# Surrogate-model predictions

When a film of KBr (100) on rhombohedral Al₂O₃ (011̄2) is calculated with ML-r2SCAN+rVV10 with HSE06 band edges, the E_v(KBr) - E_v(Al₂O₃) is 0.48 eV. When a film of CaF₂ (111) on Ge (100) is calculated with ML-r2SCAN+rVV10 with HSE06 band edges, the E_v(CaF₂) - E_v(Ge) is -5.88 eV. We ran ML-r2SCAN+rVV10 with HSE06 band edges on a film of RuSb₂ (110) on YScO₃ (001), coincidence cell 2 and found that its E_v(RuSb₂) - E_v(YScO₃) is 2.62 eV. We ran ML-r2SCAN+rVV10 with HSE06 band edges on a film of Mg₂Si (110) on CdZnTe₂ (001) [zincblende (100)] and found that its E_v(Mg₂Si) - E_v(CdZnTe₂) is 0.77 eV. When a film of MgB₇ (001) on cubic CdSe (110), coincidence cell 2 is calculated with ML-r2SCAN+rVV10 with HSE06 band edges, the E_v(MgB₇) - E_v(CdSe) is 0.52 eV. We ran ML-r2SCAN+rVV10 with HSE06 band edges on a film of SrO₂ (001) on Ca₂SiO₄ (010) and found that its E_v(SrO₂) - E_v(Ca₂SiO₄) is 0.59 eV. When Fm-3m LiI(100) on Fm-3m LiCl(100) is calculated with ML-r2SCAN+rVV10 with HSE06 band edges, the E_v(LiI) - E_v(LiCl) is 2.12 eV. When a film of RbF (100) on RbN₃ (001) is calculated with ML-r2SCAN+rVV10 with HSE06 band edges, the E_v(RbF) - E_v(RbN₃) is -1.70 eV. We ran ML-r2SCAN+rVV10 with HSE06 band edges on a film of YFeO₃ (100) on PbZrO₃ (100) and found that its E_v(YFeO₃) - E_v(PbZrO₃) is -1.19 eV. We ran ML-r2SCAN+rVV10 with HSE06 band edges on a film of BaAu₂P₄ (001) on TiO₂ (101) [P4₂/mnm] and found that its E_v(BaAu₂P₄) - E_v(TiO₂) is 2.59 eV. We ran ML-r2SCAN+rVV10 with HSE06 band edges on Pnma Sr2Si(001) on Cmce KO(111) and found that its E_v(Sr₂Si) - E_v(KO) is 2.79 eV. When a film of hexagonal MoS₂ (0001) on InF₃ (101̄4) is calculated with ML-r2SCAN+rVV10 with HSE06 band edges, the E_v(MoS₂) - E_v(InF₃) is 4.87 eV. When P63/mmc InGaO3(10-10) on Fd-3m Ge(100), fit 2 is calculated with ML-r2SCAN+rVV10 with HSE06 band edges, the E_v(InGaO₃) - E_v(Ge) is -3.13 eV. We ran ML-r2SCAN+rVV10 with HSE06 band edges on a film of AgCl (110) on Sr₂NBr (101̄4) and found that its E_v(AgCl) - E_v(Sr₂NBr) is -1.14 eV. When P-3m1 Ho2O2Se(0001) on I-42d CuInS2(101) is calculated with ML-r2SCAN+rVV10 with HSE06 band edges (remark: 4f levels left out), the E_v(Ho₂O₂Se) - E_v(CuInS₂) is 0.15 eV. When Pca21 CoAsS(100) on I4/mmm Ba2HfS4(110) is calculated with ML-r2SCAN+rVV10 with HSE06 band edges, the E_v(CoAsS) - E_v(Ba₂HfS₄) is 0.52 eV.